Estimates for ideal, clean interfaces

Pm-3n V3Sn(100) on Fm-3m CaO(100) / surrogate r2SCAN+rVV10 (remark: this method failed a lab check: work of separation) / ideal work of separation 1.72 J/m²
Fm-3m Cu(100) on Pm-3m ZrIr3(100) / surrogate r2SCAN+rVV10 / ideal work of separation 4.08 J/m²
P63/mmc Tb(10-11) on Im-3m Cr(100) / surrogate r2SCAN+rVV10 / ideal work of separation 2.74 J/m²
Ge$_{2}$Sb$_{2}$Te$_{5}$(0001) (P$\bar{3}$m1) with a ScS(100) (Fm$\bar{3}$m) overlayer / surrogate r2SCAN+rVV10 (remark: this method failed a lab check: work of separation) / ideal work of separation 0.72 J/m²